RbSbS2F6 has a room-temperature ML-estimated index n of 1.67.

As a reference point, KNbWO5 has an ML-estimated refractive index n of 2.23.